Approximate values from a learned model for known or invented materials (not calculations).

With ML-r2SCAN, we obtain for Y3InS6 in Pnnm, #58 a ΔHf of -1.98 eV/atom. With ML-HSE06, we obtain for Cs2Mg2ZnSnSb4 in C222, #21 an estimated band gap of 0.56 eV. Calculations on a dilute Ba solute in Sb in R-3m with ML-r2SCAN+rVV10 yield a solution energy relative to the elemental solute of -1.11 eV. Calculations on the Cu self-interstitial (Cu_i) in Cd3CuO4 in Pmn21, #31 with ML-HSE06 (remark: further charges may be stable) yield a (+/0) charge transition level above the VBM of 1.20 eV. Calculations on a (130) slab of CaSr3O5 in Cmcm, #63 with ML-r2SCAN yield a specific surface energy of 0.61 J/m2. Calculations on Ca4Sc2SnAsP2 in P-4m2 with ML-r2SCAN yield a plasma frequency of 2.19 eV. Calculations on Pb(111) on CdF2(110) (fluorite structure) with ML-r2SCAN+rVV10 with HSE06 band edges yield an n-type SBH of 0.54 eV. With ML-r2SCAN+rVV10, we obtain for bilayer FeC2N2S2 (remark: this method failed a lab check) a work of adhesion of 0.217 J/m2.